Estimates, from a fitted model

For each compound: ML-estimated Debye θ [kelvins]; ML-estimated atomic volume [Å³]; ML-estimated polycrystalline Young's modulus [GPa]
Ni0.85V1.5Bi0.5Se4, 236 19.55 80
Ce₀.₉₁Zn₀.₈Cd₃.₂Sb₁₁.₉₇, 189 29.1 58
Os₄CaAs₁₂, 350 18.25 180
W₄Tl₂SeO₁₄, 239 14.95 66
Re1.51Si3Mo3.49, 400 14.07 317
Be₃Ba₂Sb₂O₂ (I4/mmm), 295 19.58 101
Bi₂Cd₂Ba, 153 32.5 44.4
La0.99Au0.01, 145 37.4 35.3
YbBe2Sb2, 260 21.5 81
neodymium diselenide, 251 24.4 93
Pt₃LaB, 261 16.39 172
Mo₅P₀.₅B₂.₅, 517 11.99 383
NaCoGe, 287 17.84 71
Ba2PdTl7, 137 29.0 43.0
V₀.₄Nb₀.₆, 290 16.55 99
CuBi₀.₉₆Fe₀.₀₄PO, 203 17.80 65